These calculated values have been blurred a little, so none is exact

{"formula": "Cu2O", "sg": "Pn-3m, no. 224", "case": "nearest-neighbor Mg(Cu)–H(i) pair", "xc": "approximate HSE06", "remark": "the host may rearrange around Mg_Cu–H_i(0); the host may rearrange around H_i(-1)", "pairing energy (isolated defects minus complex) for (Mg(Cu)–H(i)) (q = 0) formed from Mg(Cu) (q = +1) + H(i) (q = -1) [eV]": 1.74}